Surrogate-model predictions

orthorhombic PdSi (011)/hexagonal Ru₂B₃ (101̄2) was studied in surrogate r²SCAN+rVV10, where its separation work equals 3.25 J/m2.

Within surrogate r²SCAN+rVV10, cubic NaBr (110)/tetragonal LaCuOSe (102) is found to have a separation work of 0.59 J/m2.

Within surrogate r²SCAN+rVV10, cubic AuZn (100)/tetragonal HgCdTe₂ (100) [zincblende (110)] (remark: this method failed a lab check: work of separation) is found to have a separation work of 1.19 J/m2.

orthorhombic YGe (111)/orthorhombic PtSi (011) was studied in surrogate r²SCAN+rVV10, where its separation work equals 2.06 J/m2.

rhombohedral KNdTe₂ (0001)/hexagonal BeO (101̄0) was studied in surrogate r²SCAN+rVV10, where its separation work equals 0.35 J/m2.

Within surrogate r²SCAN+rVV10, cubic LaPb₃ (111)/hexagonal CaAgP (0001) (remark: this method failed a lab check: work of separation) is found to have a separation work of 0.85 J/m2.

Within surrogate r²SCAN+rVV10, Pnma Ir2Si(001) on P6/mmm ZrB2(10-11) is found to have a separation work of 4.01 J/m2.

cubic Li₂S (111)/cubic PbTe (111) was studied in surrogate r²SCAN+rVV10, where its separation work equals 0.31 J/m2.